ML-r2SCAN+rVV10 gives Pm-3m HfIr3(110) on F-43m GaAs(110), fit 3 (remark: this method failed a lab check) a work of separation W_sep of 3.45 J/m2. ML-HSE06 + spin-orbit coupling predicts that AlAs0.75P0.25/AlAs on AlAs(110) (remark: this method failed a lab check) has a valence band offset of the first layer with respect to the second layer of -0.07 eV.